Estimates, from a fitted model

Columns: ML-estimated thermal conductivity λ [W m⁻¹ K⁻¹]; ML-estimated formation enthalpy [eV/atom]; ML-estimated fusion temperature [K]; ML-estimated highest optical mode frequency [cm-1]
KCaAs, 2.29, -0.99, 1387, 220
K0.75Ni0.25B5.67, 22.4, -0.18, 2251, 1200
K0.1Ag0.9Br, 0.310, -0.63, 686, 160
GeSe4Te, 0.83, -0.15, 722, 290
Cu0.88Ag0.098Na0.002InTe2, 2.55, -0.32, 1024, 190
Rb3POSe3, 0.52, -1.36, 836, 930
KNaTbBiS4, 0.95, -1.41, 1387, 280
Sr0.9955Pr0.003Ti0.24Zr0.76O3 (Pnma), 3.27, -3.59, 2493, 800
YFe0.85Ni0.15Sb, 2.36, -0.75, 1646, 240
Ca1.004Mg0.982Fe0.0109Sr0.0001Mn0.003C2O6, 5.7, -2.39, 1309, 1500
HfNiSe, 4.22, -0.90, 1753, 240
In2SiO5, 6.0, -2.38, 2012, 1000
Al0.96In0.04Si, 23.6, -0.01, 960, 420
Se0.2991Sn0.6979O, 8.9, -1.55, 1473, 620
Sr3Zr6Ti3PtO23, 1.80, -3.33, 2059, 830
Be2Ge0.14Si0.86, 21.3, -0.09, 1561, 590
CoI3 (P63/m), 1.08, -0.27, 554, 220
Sr5Au6O14, 3.54, -1.47, 1513, 630
NbFeSn, 8.0, -0.15, 1537, 260
Sr0.53TeHg0.47, 0.56, -1.03, 1108, 150
KAgBr2 (I4/mcm), 0.62, -1.26, 721, 130
Bi2RuO5, 2.23, -1.24, 1314, 680
AgY(WO4)2, 1.93, -2.39, 1428, 910
RbEu(WO4)2, 3.08, -2.70, 1503, 940
TeNi2P2, 19.5, -0.38, 1168, 420
YSbSe2O, 1.65, -1.73, 1313, 460
As0.1P0.9, 9.0, -0.04, 861, 490
BAgSeO (P4/nmm), 1.36, -0.98, 859, 1500
In4Ge3S12, 1.66, -0.62, 1112, 430
TmCuBi, 2.22, -0.55, 1472, 180
CeTmSe3, 0.96, -2.14, 1811, 210
NiSrY (F-43m), 10.8, -0.17, 990, 180